Estimated by a model fitted to DFT

crystal	space group	case	theory	migration barrier [eV]
zinc blende CdTe	F-43m	migration of the Si interstitial, 4+ charge state	ML-predicted hybrid DFT (HSE06)	1.46
fcc Cu	Fm-3m	Cu-vacancy-assisted migration of Cu-site Sr	ML-DFT (r2SCAN)	1.28
zinc blende ZnS	F-43m	migration of the As interstitial, neutral charge state	estimated DFT (r2SCAN)	0.7
diamond-cubic C	Fd-3m	migration of the Zn interstitial, 1+ charge state	ML-estimated DFT (r2SCAN)	0.89
ZrSiO4	I41/amd	C migration by the vacancy mechanism, zircon-type, on O's site, paired with a vacancy of O, charge -2	estimated hybrid DFT (HSE06)	3.99
W	Im-3m	Re migration by the vacancy mechanism, bcc, on W's site, paired with a vacancy of W	ML-estimated DFT (r2SCAN)	2.05
zinc blende GaSb	F-43m	migration of the La interstitial, 3+ charge state	ML-estimated DFT (r2SCAN)	1.28
tetragonal SnO	P4/nmm	migration of the Ti interstitial, neutral charge state	surrogate DFT (r2SCAN)	1.14